compound  space group  case  functional  result
PtTe6O13  R-3  at 300 K  ML-r2SCAN+U  cutoff frequency for 50% of the phonon heat transport 33.9 cm⁻¹
CsAuCu2Cl4  Pm  -  ML-r2SCAN+rVV10 shifted to the HSE06 gap  refractive index in the long-wavelength limit 1.89
Hf2MnTc8Ni2  F-43m  -  ML-r2SCAN  min(E_non-FM) − E_FM -5 meV per magnetic atom
Sr2Cu5Zr4  Fmmm  -  ML-r2SCAN  imaginary part of the interband dielectric function at 0.5 eV 63
Li5IO6  R-3c  -  ML-r2SCAN  m_h (∥ ab) 2.73 m0
Ti2Ta2Mg  C2/m  -  ML-r2SCAN  root-mean-square Fermi velocity 2.59 ×10⁵ m/s
La2SI2  R-3m  -  ML-r2SCAN+rVV10  imaginary part of the interband dielectric function at 5 eV 4.33
RbSnAsS5  Pbam  at 300 K  ML-r2SCAN+rVV10  LTC along the c-axis 0.55 W/mK